maricite-type AgMgVO<sub>4</sub>, Cr<sub>Mg</sub>
functional: ML-HSE06
remark: further charges may be stable
trap level E<sub>t</sub> − E<sub>v</sub> (0/-): 3.50 eV

Li<sub>10</sub>Se<sub>4</sub>S (R-3m, #166), V<sub>Se</sub>
functional: ML-HSE06
remark: further charges may be stable
trap level E<sub>t</sub> − E<sub>v</sub> (0/-): 3.86 eV

TeSe (P1), F on Se's site
functional: ML-HSE06
remark: further charges may be stable
trap level E<sub>t</sub> − E<sub>v</sub> (0/-): 0.60 eV

CdZn7Se8 (F-43m), Li on Cd's site
functional: ML-r2SCAN with HSE06 band edges
remark: further charges may be stable
trap level E<sub>t</sub> − E<sub>v</sub> (0/-): 0.13 eV

LaTlO<sub>3</sub> (lanthanum thallium oxide) (Pnma, #62), N<sub>O</sub>
functional: ML-HSE06
remark: further charges may be stable
trap level E<sub>t</sub> − E<sub>v</sub> (0/-): 1.48 eV

Ba<sub>2</sub>ZnSi<sub>2</sub>O<sub>7</sub> (C2/c, #15), K<sub>Ba</sub>
functional: ML-r2SCAN with HSE06 band edges
remark: further charges may be stable
trap level E<sub>t</sub> − E<sub>v</sub> (0/-): 1.35 eV

WMoSe<sub>2</sub>S<sub>2</sub> (P-6m2, #187), vanadium on the W site
functional: ML-HSE06
remark: further charges may be stable
trap level E<sub>t</sub> − E<sub>v</sub> (0/-): 0.13 eV

SrBaSbF (P4/nmm, #129), K<sub>Ba</sub>
functional: ML-DD-RSH-CAM
remark: further charges may be stable
trap level E<sub>t</sub> − E<sub>v</sub> (0/-): 0.01 eV

BiAl₃Te₆ (R-3m), vanadium substitutional on bismuth
functional: ML-r2SCAN+rVV10 with HSE06 band edges
remark: further charges may be stable
trap level E<sub>t</sub> − E<sub>v</sub> (0/-): 0.89 eV

Ba<sub>3</sub>SnP<sub>3</sub> (barium tin phosphide) (P2<sub>1</sub>/c, #14), Si<sub>P</sub>
functional: ML-HSE06
remark: further charges may be stable
trap level E<sub>t</sub> − E<sub>v</sub> (0/-): 0.43 eV

Sr<sub>2</sub>ThO<sub>4</sub> (strontium thorium oxide) (Pbam, #55), Nb<sub>Th</sub>
functional: ML-r2SCAN with HSE06 band edges
remark: further charges may be stable
trap level E<sub>t</sub> − E<sub>v</sub> (0/-): 4.84 eV

Ba<sub>2</sub>LaSbO<sub>6</sub> (R-3, #148), N<sub>O</sub>
functional: ML-HSE06
remark: further charges may be stable
trap level E<sub>t</sub> − E<sub>v</sub> (0/-): 2.24 eV

Ba(N<sub>3</sub>)<sub>2</sub> (P2<sub>1</sub>/m, #11), As<sub>N</sub>
functional: ML-HSE06
remark: further charges may be stable
trap level E<sub>t</sub> − E<sub>v</sub> (0/-): 3.21 eV

SiSeS (P2<sub>1</sub>/c, #14), P<sub>S</sub>
functional: ML-r2SCAN+rVV10 with HSE06 band edges
remark: further charges may be stable
trap level E<sub>t</sub> − E<sub>v</sub> (0/-): 1.85 eV

Sr<sub>2</sub>Ca(BO<sub>3</sub>)<sub>2</sub> (C2/m, #12), Sr<sub>Ca</sub>
functional: ML-r2SCAN with HSE06 band edges
remark: further charges may be stable
trap level E<sub>t</sub> − E<sub>v</sub> (0/-): 5.85 eV

Ce<sub>3</sub>CuSiS<sub>7</sub> (P6<sub>3</sub>, #173), N<sub>S</sub>
functional: ML-HSE06
remark: further charges may be stable
trap level E<sub>t</sub> − E<sub>v</sub> (0/-): 0.77 eV

IrV3O9 (C2), O vacancy
functional: ML-HSE06
remark: further charges may be stable
trap level E<sub>t</sub> − E<sub>v</sub> (0/-): 1.41 eV

Rh<sub>2</sub>Ge<sub>3</sub>Se<sub>3</sub> (R-3, #148), P<sub>Se</sub>
functional: ML-HSE06
remark: further charges may be stable
trap level E<sub>t</sub> − E<sub>v</sub> (0/-): 0.00 eV

Y2MgS4 (Cmc21), S vacancy
functional: ML-r2SCAN with HSE06 band edges
remark: further charges may be stable
trap level E<sub>t</sub> − E<sub>v</sub> (0/-): 2.66 eV

CdAl<sub>4</sub>As<sub>4</sub>S (Imm2, #44), Cd<sub>S</sub>
functional: ML-r2SCAN+rVV10 with HSE06 band edges
remark: further charges may be stable
trap level E<sub>t</sub> − E<sub>v</sub> (0/-): 1.76 eV

MgB<sub>2</sub>C<sub>2</sub> (Cmce, #64), Li<sub>Mg</sub>
functional: ML-HSE06
remark: further charges may be stable
trap level E<sub>t</sub> − E<sub>v</sub> (0/-): 0.03 eV

ScInTe<sub>3</sub> (scandium indium telluride) (Cmc2<sub>1</sub>, #36), Mn<sub>Sc</sub>
functional: ML-r2SCAN+rVV10 with HSE06 band edges
remark: further charges may be stable
trap level E<sub>t</sub> − E<sub>v</sub> (0/-): 0.14 eV

AlAs (aluminum arsenide) (F-43m, #216), C<sub>As</sub>
functional: ML-HSE06
remark: further charges may be stable
trap level E<sub>t</sub> − E<sub>v</sub> (0/-): 0.07 eV

GaAl<sub>2</sub>As<sub>3</sub> (gallium aluminum arsenide) (Cc, #9), Ni<sub>Ga</sub>
functional: ML-r2SCAN with HSE06 band edges
remark: further charges may be stable
trap level E<sub>t</sub> − E<sub>v</sub> (0/-): 0.67 eV

C<sub>8</sub>H<sub>10</sub>N<sub>2</sub>O<sub>2</sub> (P2<sub>1</sub>, #4), V<sub>H</sub>
functional: ML-r2SCAN+rVV10 with HSE06 band edges
remark: further charges may be stable
trap level E<sub>t</sub> − E<sub>v</sub> (0/-): 2.91 eV

Cs<sub>7</sub>AsTe<sub>2</sub> (P2/m, #10), V<sub>Te</sub>
functional: ML-r2SCAN+rVV10 with HSE06 band edges
remark: further charges may be stable
trap level E<sub>t</sub> − E<sub>v</sub> (0/-): 1.49 eV

CaSeO4 (I41/a), F on O's site
functional: ML-HSE06
remark: further charges may be stable
trap level E<sub>t</sub> − E<sub>v</sub> (0/-): 2.81 eV

chalcopyrite CdSiSb<sub>2</sub>, Nb<sub>Si</sub>
functional: ML-HSE06
remark: further charges may be stable
trap level E<sub>t</sub> − E<sub>v</sub> (0/-): 0.60 eV

SnTa2O6 (C2/c), In on Sn's site
functional: ML-DD-RSH-CAM
remark: further charges may be stable
trap level E<sub>t</sub> − E<sub>v</sub> (0/-): 1.67 eV

BiIrSe (bismuth iridium selenide) (P2<sub>1</sub>3, #198), F<sub>Se</sub>
functional: ML-r2SCAN with HSE06 band edges
remark: further charges may be stable
trap level E<sub>t</sub> − E<sub>v</sub> (0/-): 1.04 eV

Al<sub>2</sub>O<sub>3</sub> (aluminum oxide) (C2/m, #12), vanadium on the Al site
functional: ML-r2SCAN
remark: further charges may be stable
trap level E<sub>t</sub> − E<sub>v</sub> (0/-): 4.76 eV

La4Bi2W6O27 (P4/nmm), La on W's site
functional: ML-DD-RSH-CAM
remark: further charges may be stable
trap level E<sub>t</sub> − E<sub>v</sub> (0/-): 2.45 eV